Estimates, from a fitted model

Columns: ML-estimated fundamental gap [electron volts]; ML-estimated Debye temperature θ_D [K]
BaLi2Ta2O7 | 3.8 440
Nd$_{4}$S$_{3}$O$_{4}$ | 2.6 320
Rb$_{4}$Ge$_{3}$Bi$_{6}$O$_{17}$ | 3.1 260
RuIrO$_{3.2}$S$_{0.8}$ | 1.0 400
CsSrSbS$_{4}$ | 2.6 180
LiGaGeSe4 | 2.4 230
silver ruthenium sulfide Ag$_{0.8}$Ru$_{0.2}$S$_{1.92}$ | 1.4 230
Pb$_{2}$Cr$_{0.2}$Ti$_{3.8}$O$_{9}$F$_{2}$ | 3.0 390